Estimates from a network trained on simulations (not simulated directly)

Rb2Ge3 [I4/mmm] was studied in ML-DFT (r2SCAN), where its band gap Eg neglecting spin-orbit coupling (r2SCAN) equals 1.1 eV.
RbScGeSe₃ [P2₁/m] was studied in ML-DFT (r2SCAN), where its band gap Eg neglecting spin-orbit coupling (r2SCAN) equals 1.1 eV.
Ba₃YScS₆ [R3̄c] was studied in ML-DFT (r2SCAN), where its band gap Eg neglecting spin-orbit coupling (r2SCAN) equals 2.4 eV.
Within ML-DFT (r2SCAN), Al₂TeSe₄ [Cmcm] is found to have a band gap Eg neglecting spin-orbit coupling (r2SCAN) of 1.4 eV.
Within ML-DFT (r2SCAN), K₃LiZr₃O₈ [R3̄m] is found to have a band gap Eg neglecting spin-orbit coupling (r2SCAN) of 4.4 eV.
Rb2SrCd2Se4 [C2/m] was studied in ML-DFT (r2SCAN), where its band gap Eg neglecting spin-orbit coupling (r2SCAN) equals 1.9 eV.
RbCsNa₂I₄ [P2/m] was studied in ML-DFT (r2SCAN), where its band gap Eg neglecting spin-orbit coupling (r2SCAN) equals 4.3 eV.
Within ML-DFT (r2SCAN), LaPrH₂I₄ [Cmc2₁] (remark: 4f levels left out) is found to have a band gap Eg neglecting spin-orbit coupling (r2SCAN) of 2.9 eV.
Within ML-DFT (r2SCAN), Ba₃UN₄ [P2/c] is found to have a band gap Eg neglecting spin-orbit coupling (r2SCAN) of 1.1 eV.
Cs₄KReO₆ [C2/m] was studied in ML-DFT (r2SCAN), where its band gap Eg neglecting spin-orbit coupling (r2SCAN) equals 2.6 eV.
CsLiAgCl₃ [Cmcm] was studied in ML-DFT (r2SCAN), where its band gap Eg neglecting spin-orbit coupling (r2SCAN) equals 3.5 eV.
Within ML-DFT (r2SCAN), La5AgS8 [I-4] is found to have a band gap Eg neglecting spin-orbit coupling (r2SCAN) of 2.0 eV.
Sm2MgTiO6 [R-3] was studied in ML-DFT (r2SCAN) (remark: 4f levels left out), where its band gap Eg neglecting spin-orbit coupling (r2SCAN) equals 3.9 eV.
Within ML-DFT (r2SCAN), BaYAuTe₃ [Pnma] is found to have a band gap Eg neglecting spin-orbit coupling (r2SCAN) of 0.9 eV.
OsO(PO4) [C2/c] was studied in ML-DFT (r2SCAN), where its band gap Eg neglecting spin-orbit coupling (r2SCAN) equals 0.7 eV.
CdH4N6O3 [P-1] was studied in ML-DFT (r2SCAN), where its band gap Eg neglecting spin-orbit coupling (r2SCAN) equals 4.0 eV.
Within ML-DFT (r2SCAN), Ga5As4P [C2221] is found to have a band gap Eg neglecting spin-orbit coupling (r2SCAN) of 1.3 eV.
RbICl4 [C2/c] was studied in ML-DFT (r2SCAN), where its band gap Eg neglecting spin-orbit coupling (r2SCAN) equals 2.7 eV.
Within ML-DFT (r2SCAN), Pb₃Al₁₀SiO₂₀ [C2/m] is found to have a band gap Eg neglecting spin-orbit coupling (r2SCAN) of 3.9 eV.
Within ML-DFT (r2SCAN), AgGaTeS [I2₁2₁2₁] is found to have a band gap Eg neglecting spin-orbit coupling (r2SCAN) of 1.1 eV.
Within ML-DFT (r2SCAN), Sc₃NTe₃ [P2₁/c] is found to have a band gap Eg neglecting spin-orbit coupling (r2SCAN) of 0.8 eV.
AcHgIO₆ [P312] was studied in ML-DFT (r2SCAN), where its band gap Eg neglecting spin-orbit coupling (r2SCAN) equals 2.0 eV.
RbCoZnH6 [Cc] was studied in ML-DFT (r2SCAN), where its band gap Eg neglecting spin-orbit coupling (r2SCAN) equals 2.3 eV.
Within ML-DFT (r2SCAN), K₂Ba(CO₃)₂ [R3̄m] is found to have a band gap Eg neglecting spin-orbit coupling (r2SCAN) of 4.2 eV.